BaLa2ZnTe5 (I4/mcm, #140)
functional: ML-r²SCAN
estimated change in band gap per unit volumetric strain: 2.12 eV

Cu3AuIn (Imma, #74)
functional: ML-r²SCAN
spin polarisation of the current: 27 %